Values estimated by a neural network for real and hypothetical materials (not first-principles results)

Hf2Cu on Ge(110) by ML-r2SCAN with HSE06 band edges (remark: this method failed a lab check) → electron barrier height 0.5 eV
trigonal MnVS$_{3}$ (space group P$\bar{3}$), (2$\bar{1}$$\bar{1}$1) facet by ML-DFT (r2SCAN) → work function Φ 5.4 eV